Machine-learning estimates, not calculations

{"compound": "polar orthorhombic HfO2", "system": "Fe on Hf's site next to interstitial F", "method": "ML-predicted HSE06", "pair binding energy (Fe_Hf(+1) + F_i(+1) → Fe_Hf–F_i(+2)) [eV]": 0.09}
{"compound": "4H-SiC", "space_group": "P63mc", "system": "nearest-neighbor pair of Sn at a Si site and Mg at a Si site", "method": "ML-HSE06", "remark": "shallow levels aren't counted", "+1/0 thermodynamic level below the CBM [eV]": 2.87}